Machine-learning estimates, not calculations

When substitutional Sc on the Hf site paired with substitutional La on the Si site at nearest-neighbour distance in hafnon, HfSiO4 is calculated with ML-predicted HSE06, the energy gain upon La_Si(0) + Sc_Hf(-1) → La_Si–Sc_Hf(-1) is 0.42 eV.